Surrogate-model predictions

compound  functional  remark  work of separation [J/m²]
tetragonal Nb3B2 (100)/orthorhombic CoGe2 (110) stack  estimated r²SCAN+rVV10  -  4.44
cubic MgPd (110)/tetragonal ZnGeAs2 (110) stack  estimated r²SCAN+rVV10  this method failed a lab check: work of separation  1.7